Machine-learning estimates, not calculations

Formula, Method, Remark, Result
NiSb (0001)/InN (0001)A, ML-r2SCAN+rVV10, this method failed a lab check: work of separation, ideal work of separation (W_sep) 2.37 J m-2
Ta5Si3 (101)/WSe2 (0001), ML-r2SCAN+rVV10, this method failed a lab check: work of separation, ideal work of separation (W_sep) 0.99 J m-2
HoHg (110)/Li3Sb (110), ML-r2SCAN+rVV10, this method failed a lab check: work of separation, ideal work of separation (W_sep) 1.35 J m-2
LaOS (110)/Cu2O (111), ML-r2SCAN+rVV10, -, ideal work of separation (W_sep) 1.21 J m-2
VH2 (111)/KAlF4 (102), ML-r2SCAN+rVV10, this method failed a lab check: work of separation, ideal work of separation (W_sep) 0.35 J m-2
Cu (110)/PtSi (100), ML-r2SCAN+rVV10, -, ideal work of separation (W_sep) 3.31 J m-2
P-3m1 CaMg2N2(0001) on P-3m1 Mg3Nb6O11(0001), ML-r2SCAN+rVV10, -, ideal work of separation (W_sep) 1.41 J m-2
Nb5B6 (010)/Na2PtO2 (010), ML-r2SCAN+rVV10, this method failed a lab check: work of separation, ideal work of separation (W_sep) 2.66 J m-2
Zr3Te (110)/ZnSe (110), ML-r2SCAN+rVV10, this method failed a lab check: work of separation, ideal work of separation (W_sep) 2.73 J m-2
Cd (0001)/Pd-ended PdCoO2 (0001) interface, ML-r2SCAN+rVV10, "this method has passed no lab check, and failed one on pairs that react", separation work 3.11 J m-2
TaP (001)/Nb3S4 (10-10), ML-r2SCAN+rVV10, -, ideal work of separation (W_sep) 3.23 J m-2
Nb3Se4 (10-10)/Sm2O2S (0001), ML-r2SCAN+rVV10, this method failed a lab check: work of separation, ideal work of separation (W_sep) 1.18 J m-2
Sm2O2Te (103)/RbNdO2 (10-14), ML-r2SCAN+rVV10, -, ideal work of separation (W_sep) 0.84 J m-2
SrRuO3 (010)/Hf5Al3N (10-10), ML-r2SCAN+rVV10, -, ideal work of separation (W_sep) 4.23 J m-2
TiRe (111)/GaP (111)B, ML-r2SCAN+rVV10, this method failed a lab check: work of separation, ideal work of separation (W_sep) 4.35 J m-2
tetragonal MoO2 (100)/TaN (11-20) (P-62m), ML-r2SCAN+rVV10, -, ideal work of separation (W_sep) 0.64 J m-2
Ce (001)/YTaO4 (010) interface, ML-r2SCAN+rVV10, this method failed a lab check: a work of adhesion's change between two substrates, separation work 1.4 J m-2
Mo2C (101)/Co2FeAl (111), ML-r2SCAN+rVV10, -, ideal work of separation (W_sep) 4.74 J m-2
Nb (110)/V2C (110) interface, ML-r2SCAN+rVV10, "this method has passed no lab check, and failed one on pairs that react", separation work 4.46 J m-2
LaNi2 (110)/ScPt (110), ML-r2SCAN+rVV10, -, ideal work of separation (W_sep) 2.57 J m-2
LiTl (110)/Nb2Se (100), ML-r2SCAN+rVV10, -, ideal work of separation (W_sep) 1.44 J m-2
Rb2PtS2 (001)/Sb2Te3 (0001), ML-r2SCAN+rVV10, -, ideal work of separation (W_sep) 0.34 J m-2
Pd3Te2 (021)/Gd2BiO2 (001), ML-r2SCAN+rVV10, -, ideal work of separation (W_sep) 2.45 J m-2
Bi2Ru2O7 (111)/BaMg2P2 (0001), ML-r2SCAN+rVV10, this method failed a lab check: work of separation, ideal work of separation (W_sep) 1.9 J m-2